{"compound": "Gd2Ru2In", "space_group": "P4/mbm", "method": "ML-r2SCAN", "room-temperature resistivity [μΩ-cm]": 66}
{"compound": "CrAg₃SnSbAs₂(111) slab", "space_group": "#123", "method": "ML-r2SCAN", "work function φ [eV]": 4.53}
{"compound": "PdS₂ monolayer supported on IrO₂(110)", "method": "ML-r²SCAN+rVV10 with HSE06 band edges", "remark": "this method failed a lab check", "n-type SBH [eV]": 1.14}
{"compound": "GaN(0001) with a PdSi overlayer", "method": "ML-r2SCAN", "areal energy density of the interface [J m⁻²]": 1.09}
{"compound": "α-In₂Se₃ monolayer (tetrahedral In down) supported on VN(100)", "method": "ML-r²SCAN+rVV10", "unrelaxed work of adhesion [J m⁻²]": 0.42}
{"compound": "glassy Ga₈As₄₀Se₄₁S₁₁", "method": "ML-r²SCAN+D3", "remark": "a learned potential made the glass", "formation energy [eV atom⁻¹]": -0.12}
{"compound": "DyTeCl", "space_group": "Pmmn", "method": "ML-HSE06", "remark": "4f levels left out", "estimated energy gap [eV]": 1.96}
{"compound": "In0.75Ga0.25As0.4375P0.5625/Si0.75Ge0.25 on Si0.25Ge0.75(001)", "method": "ML-HSE06 + spin-orbit coupling", "remark": "this method failed a lab check", "VBM of In₀.₇₅Ga₀.₂₅As₀.₄₃₇₅P₀.₅₆₂₅ relative to Si₀.₇₅Ge₀.₂₅ [eV]": 0.01}
{"compound": "calcium silver fluoride (CaAgF₄)", "space_group": "#88", "method": "ML-r2SCAN", "m_h [mₑ]": 20.3}
{"compound": "Au-Al compound Au₃Al₈", "space_group": "#12", "system": "interchange of one Al atom and one Au atom, charge: 0", "method": "ML-r2SCAN", "site-exchange energy for two neighboring atoms [eV]": 1.04}
{"compound": "glassy (HfO₂)₀.₆₇₅(Al₂O₃)₀.₂₁₉(Lu₂O₃)₀.₁₀₆", "method": "ML-r²SCAN+rVV10", "remark": "a learned potential made the glass", "formation energy [eV atom⁻¹]": -3.59}
{"compound": "CaMn3Cl8", "space_group": "R-3m", "method": "ML-r²SCAN+U+rVV10", "m_h [mₑ]": 3.7}
{"compound": "Ge(100) with a W₂B overlayer", "method": "ML-r²SCAN with HSE06 band edges", "remark": "this method failed a lab check", "n-type SBH [eV]": 0.56}
{"compound": "Sr₄GeI₄(111) slab", "space_group": "#12", "method": "ML-r²SCAN+rVV10", "surface energy σ [J m⁻²]": 0.33}
{"compound": "orthorhombic TiSi(210)/rhombohedral InGaZnO₄(112̄0) stack", "method": "ML-r²SCAN+rVV10 with HSE06 band edges", "remark": "this method failed a lab check", "n-type SBH [eV]": -0.04}
{"compound": "Zn2As2O7", "space_group": "C2/m", "system": "(110) surface, from the bulk band edges", "method": "ML-r2SCAN", "valence band maximum below the vacuum level [eV]": 7.87}
{"compound": "Sr₄Mn₃Cd₃Sb₄O₄", "space_group": "#49", "method": "ML-r2SCAN", "plasma energy ħω_p [eV]": 1.17}
{"compound": "ordered In₀.₀₆₂₅Ga₁.₉₃₇₅O₃(101̄4) slab", "space_group": "#146", "method": "ML-r2SCAN", "surface energy σ [J m⁻²]": 1.52}
{"compound": "ScSF", "space_group": "I-4m2", "method": "ML-r2SCAN", "r2SCAN electronic dielectric constant": 5.68}
{"compound": "glassy (In₂O₃)₀.₂₅(SnO₂)₀.₄₅(ZrO₂)₀.₃", "method": "ML-r²SCAN+rVV10", "remark": "a learned potential made the glass", "E-modulus [GPa]": 121}
{"compound": "PbAcO₂Cl", "space_group": "#107", "method": "ML-r²SCAN+rVV10", "remark": "without LO-TO splitting", "highest-frequency Γ mode without LO–TO splitting [cm^-1]": 460}
{"compound": "Co-Ga-Pd compound Co₅GaPd₄", "space_group": "#123", "method": "ML-r2SCAN", "estimated energy gap [eV]": 0.00}
{"compound": "amorphous Si54Mg38Nb8 oxide", "method": "ML-r²SCAN with HSE06's shift", "remark": "a learned potential made the glass; this method failed a lab check", "estimated E_g (Tauc) [eV]": 4.86}
{"compound": "KTaO₃/Sr₀.₅Ca₀.₅Zr₀.₇₅Ti₀.₂₅O₃ heterojunction grown on Sr₀.₅Pb₀.₅ZrO₃(001)", "method": "an ML model of a dielectric-dependent hybrid + spin-orbit coupling", "remark": "this method failed a lab check", "CBM of Sr₀.₅Ca₀.₅Zr₀.₇₅Ti₀.₂₅O₃ relative to KTaO₃ [eV]": 0.80}
{"compound": "Mn₃Fe₃CuSi₂Pd₁₂", "space_group": "#59", "method": "ML-r2SCAN", "plasma energy ħω_p [eV]": 3.49}
{"compound": "lithium zinc tantalum oxide (LiZnTaO₄)", "space_group": "#74", "method": "ML-r2SCAN", "B_0 [GPa]": 126}
{"compound": "Mg3Al14O24", "space_group": "Cm", "system": "Mn on Mg's site, in the growth that favours it most", "method": "ML-r²SCAN with HSE06 band edges", "remark": "further charges may be stable", "formation energy with the Fermi level at midgap [eV]": -0.11}
{"compound": "Nd₃YIn₄Pb₈O₂₄", "space_group": "#38", "method": "ML-r²SCAN+U", "remark": "4f levels left out", "estimated energy gap [eV]": 1.25}
{"compound": "monoclinic BiVO₄(010) on a zircon TbVO₄(100) substrate", "method": "ML-r²SCAN+rVV10 with HSE06 band edges", "remark": "4f levels left out", "VBM of BiVO₄ relative to TbVO₄ [eV]": 0.73}
{"compound": "TaNb28InAgAu", "space_group": "P4mm", "system": "(210) surface", "method": "ML-r2SCAN", "surface energy σ [J m⁻²]": 2.34}
{"compound": "CaGaIr2Sn2", "space_group": "P-3m1", "method": "ML-r2SCAN", "B_0 [GPa]": 98}
{"compound": "Ge4SeTe3", "space_group": "P-1", "system": "Nd on Ge's site", "method": "ML-r²SCAN+rVV10 with HSE06 band edges", "remark": "further charges may be stable; 4f levels left out", "donor level (+/0) above E_v [eV]": 0.69}